Machine-learning estimates, not calculations

compound & method & remark & result \\
\hline
Im-3m Cr(111) on I41/amd GdVO4(100) & ML-estimated r2SCAN+rVV10 & this method failed a lab check: work of separation & separation work 2.4 J/m^2 \\
LuS (100) on Ti3O (0001) & ML-estimated r2SCAN+rVV10 & - & separation work 2.3 J/m^2 \\
P63/mmc Os(10-10) on Cmc21 Bi2SiO5(110) & ML-estimated r2SCAN+rVV10 & this method failed a lab check: work of separation & separation work 1.9 J/m^2 \\
Zr5Ge3 (10-10) on CuAu3 (100) & ML-estimated r2SCAN+rVV10 & - & separation work 3.7 J/m^2 \\
Pm-3m SrHg(100) on P4/mmm CuAu(001) & ML-estimated r2SCAN+rVV10 & - & separation work 2.3 J/m^2 \\
Fe3O4 (100) on CdGeAs2 (100) & ML-estimated r2SCAN+rVV10 & this method failed a lab check: work of separation & separation work 0.8 J/m^2 \\
Ta-terminated 211 MAX-type Ta2AlC (0001)–CuAu (101) interface & ML-estimated r2SCAN+rVV10 & this method has passed no lab check, and failed one on pairs that react & ideal work of separation (W_sep) 3.9 J/m^2 \\
Y5Si3 (0001) on WC (10-10) & ML-estimated r2SCAN+rVV10 & - & separation work 3 J/m^2 \\
Ba2PCl (0001) on AlO2H (100) & ML-estimated r2SCAN+rVV10 & - & separation work 0.3 J/m^2 \\
Cu3VSe4 (100) on PtS (101) & ML-estimated r2SCAN+rVV10 & - & separation work 0.7 J/m^2 \\
NbP (101) on YGe (010) & ML-estimated r2SCAN+rVV10 & - & separation work 2.6 J/m^2 \\
Hf2Te (100) on In (101) & ML-estimated r2SCAN+rVV10 & - & separation work 1.4 J/m^2 \\
ZnIn2Se4 (001) on PbS (100) & ML-estimated r2SCAN+rVV10 & - & separation work 0.8 J/m^2 \\
Pm-3m CsBr(110) on Fd-3m Lu2Sn2O7(110) & ML-estimated r2SCAN+rVV10 & - & separation work 0.5 J/m^2 \\
Mg (0001) on WB2 (0001) & ML-estimated r2SCAN+rVV10 & - & separation work 3.5 J/m^2 \\
P-31c Ti3O(10-10) on Pm-3m YMg(110) & ML-estimated r2SCAN+rVV10 & - & separation work 2.5 J/m^2 \\
BaF2 (110) on SiSe2 (010) & ML-estimated r2SCAN+rVV10 & - & separation work 0.2 J/m^2 \\
LaMg (100) on Ni2In3 (01-11) & ML-estimated r2SCAN+rVV10 & - & separation work 2.3 J/m^2 \\
I4/mmm NbGa3(001) on Pm-3m NdCd(110) & ML-estimated r2SCAN+rVV10 & - & separation work 2.4 J/m^2 \\
TiAl(101) on NaTaO3(120) (orthorhombic perovskite structure) & ML-estimated r2SCAN+rVV10 & this method failed a lab check: a work of adhesion's change between two substrates & ideal work of separation (W_sep) 1.6 J/m^2 \\
Pbcn Mo2C(010) on Fd-3m YIr2(110) & ML-estimated r2SCAN+rVV10 & - & separation work 4.2 J/m^2 \\
GaP (110) on CaZn2P2 (0001) & ML-estimated r2SCAN+rVV10 & - & separation work 0.6 J/m^2 \\
Co2B (110) on LaSe (100) & ML-estimated r2SCAN+rVV10 & - & separation work 2.5 J/m^2 \\
F-43m BP(110) on P-43m Cu3NbS4(110) & ML-estimated r2SCAN+rVV10 & - & separation work 1.1 J/m^2 \\
MgPd (100) on TiB2 (10-11) & ML-estimated r2SCAN+rVV10 & - & separation work 3.1 J/m^2 \\
Fm-3m RbF(100) on P4/nmm CaHCl(001) & ML-estimated r2SCAN+rVV10 & - & separation work 0.2 J/m^2 \\
PtIn2 (111) on HfTe2 (0001) & ML-estimated r2SCAN+rVV10 & - & separation work 0.6 J/m^2 \\
Fdd2 Ba3P4(010) on P-3m1 SrZn2P2(10-11) & ML-estimated r2SCAN+rVV10 & - & separation work 0.7 J/m^2 \\
RbHoO2 (0001) on ZrSiO4 (100) & ML-estimated r2SCAN+rVV10 & - & separation work 0.4 J/m^2 \\
Pd4Se (001) on 4H SiC (11-20) & ML-estimated r2SCAN+rVV10 & this method failed a lab check: work of separation & separation work 3.5 J/m^2 \\
rhombohedral oxyfluoride-type YOF (0001)–Cu3Au (111) interface & ML-estimated r2SCAN+rVV10 & this method failed a lab check: a work of adhesion's change between two substrates & ideal work of separation (W_sep) 0.4 J/m^2 \\
Pd7Se4 (010) on PtSn (10-10) & ML-estimated r2SCAN+rVV10 & - & separation work 2 J/m^2 \\